Surrogate-model predictions

According to estimated r²SCAN+rVV10, Ir(111)/BiOCl(001) (remark: this method failed a lab check: work of separation) has a work of separation of 0.5 J/m2. According to estimated r²SCAN+rVV10, FeNi₃(100)/Sr₃SiO(100) (remark: this method failed a lab check: work of separation) has a work of separation of 1.3 J/m2. According to estimated r²SCAN+rVV10, Li(110)/Sr₄As₂O(001) (remark: this method failed a lab check: work of separation) has a work of separation of 0.7 J/m2. According to estimated r²SCAN+rVV10, Nb₃Pt(111)/Nb₃Au(111) has a work of separation of 5.1 J/m2. At the estimated r²SCAN+rVV10 level, Cmcm CaTi2O4(001) on Fm-3m NdSb(100) shows a work of separation of 1.1 J/m2. At the estimated r²SCAN+rVV10 level, Pa-3 ZnSe2(100) on P4/nmm LaOBr(001) shows a work of separation of 0.2 J/m2. At the estimated r²SCAN+rVV10 level, PrH₂(110)/VB(111) shows a work of separation of 2.1 J/m2. At the estimated r²SCAN+rVV10 level, Mg₂SiO₄(101)/BaHfN₂(001) shows a work of separation of 1.7 J/m2.